Estimates from a network trained on simulations (not simulated directly).

* Ni2AcSb2 (space group P4/nmm): ML-r²SCAN elastic constant (C12) 67 GPa
* Mo4W5Zr (space group P4/mmm): ML-r²SCAN permittivity at 633 nm (ε2) 27.6
* Ga(010) on Sr-ended SrZrO3(101) (orthorhombic perovskite structure): ML-r2SCAN+rVV10 (remark: this method failed a lab check) contact angle 100 degrees
* AlTlSe2 (space group P-4m2), Se vacancy (VSe): ML-r2SCAN with HSE06 band edges (remark: further charges may be stable) transition level below conduction band (0/-1) 0.16 eV
* NiPbAsO4 (space group P-1): ML-r²SCAN Young's modulus 76 GPa
* Ni16Cu12Ga3ScO48 (space group Im-3): ML-r2SCAN+U unscreened plasma energy of free electrons 1.97 eV
* AlAu9Cr2 (space group Cm): ML-r²SCAN states at Fermi level 0.293 per eV per atom
* C14H10ClF3O4 (space group P-1): ML-r2SCAN+rVV10 shifted to the HSE06 gap Abbe number 17.3
* Ga4Te2SeS (space group P6_3mc): ML-r2SCAN+rVV10 volume 26.7 Å³ per atom
* Ca3TiZn4 (space group P4/mmm): ML-r²SCAN elastic constant (C44) 40.5 GPa
* Ga5Te (space group Cm): ML-r²SCAN permittivity at 633 nm (ε2) 38.2
* Ru2CaO8 (space group R-3m): ML-r²SCAN magnetisation 0.113 T